None of the values below was calculated or measured; each is a machine-learned estimate of what the named method would yield. Some random noise has been added.

For a system consisting of a pair made of a chlorine interstitial and a substitutional arsenic impurity in diamond-cubic Ge, the estimated HSE06 binding energy (positive if they attract) (between neutral defects) is 0.5 eV.
Estimated r2SCAN+rVV10 predicts the relaxed work of separation (impurity left on the energetically preferred surface) for the RuAl(110)/YOF(0001) interface after the addition of 0.81 ML of chromium (remark: this method failed a lab check: a work of adhesion's change between two substrates) to be 1.0 J/m2.
The estimated HSE06 value of the binding energy of the added interstitial for a vacancy decorated with four Sb on adjacent substitutional sites in diamond cubic Si after capturing chlorine at an interstitial site (remark: all defects neutral) is 0.5 eV.
For the In(101)-on-Hf-terminated SrHfO3(101) interface carrying 3/4 ML of titanium (remark: not checked against measurements), we find the estimated r2SCAN relaxed separation work (lower of the values for leaving the impurity on the film or on the substrate) to be 1.31 J/m2.
The segregation energy per dopant atom obtained with estimated r2SCAN for one nitrogen atom in place of a host Si atom where Cd meets SiGe(110) (remark: an idealized interface) is about -1.61 eV.
For Pt on Si's site next to vanadium on Si's site in diamond cubic Si (Fd-3m), the binding energy E_b (neutral pair from neutral constituents, > 0 is attractive) at the estimated HSE06 level of theory is about 1.7 eV.
[estimated HSE06] The trapping energy (energy released when the neutral cluster binds one more neutral interstitial) for the Cl_i defect bound to the vacancy-dopant cluster AsV in diamond-cubic Ge (Fd-3m) is 2.7 eV.
What does estimated HSE06 give for the binding energy E$_b$ (neutral pair from neutral constituents, positive if bound) of Cl on Se's site next to interstitial Na in 2H-WSe2 (P63/mmc)? 0.11 eV.
With estimated r2SCAN+rVV10, the work of separation for the Fe(110)/TiN(001) stack with 0.20 ML of fluorine between the layers (remark: this method has passed no lab check, and failed one on pairs that react) is about 1.00 J/m2.
We report the estimated HSE06 binding energy (positive if they attract) (between neutral defects) for a molybdenum–strontium defect pair (Mo_Si–Sr_Si) in Si as about 2.5 eV.
For a system consisting of substitutional indium on the Si site in the interfacial region of HfRh3 (relaxed from COD 1537856)/Si(111) (remark: an idealized interface), the estimated r2SCAN interface segregation energy is about -1.8 eV.
When the Ba(110)/LaB6(111) interface after the addition of 3.4 atoms of fluorine per square nanometre (remark: not checked against measurements) is treated with estimated r2SCAN, the separation energy per unit area (after relaxation, impurity kept on the side that minimizes the energy) is 1.1 J/m2.
